Estimates, from a fitted model

Table. ML-estimated static dielectric constant.
Te3RuO8 = 23
GdCrHO5 = 11
Cu2SiO4 = 7.6
HfMgN2 = 37
Ba1.96Sr0.04DyNbCe0.018O6.04 = 41
Tb2Se3 = 20
ErZrTaO6 = 24
SrCaDy2O5 = 19
Bi2Te2O = 110
SiMoPbO6 = 23
Gd5O4(SeO3)2Br3 = 12
SmGa3Pb2O8 = 21
Ce3Ti3Mo3PbO19 = 40
LaIn3B4O12 = 12
Nd2EuH6ClO10 = 10
NH4Zn2InO3Cl2 = 7.7
GdTiNbO6 = 31
SrSbS2N = 14
Mn2Tl2Se7 = 20
Re2HCl9 = 4.4
SrSn(GeO3)3 = 9
La2MoS3O12 = 12
CaFe4O7 = 18
La5Eu2ClO9 = 19
K2H10SO5 = 6.6
Amm2 CsTaO3 = 180
P312 BaSiSO6 = 8
BiSbSSe2 = 110
NiFe2MnO6 = 18
Li2WCl6 = 6.7
C2/c Br2O = 5.7
SnP2I8O3 = 8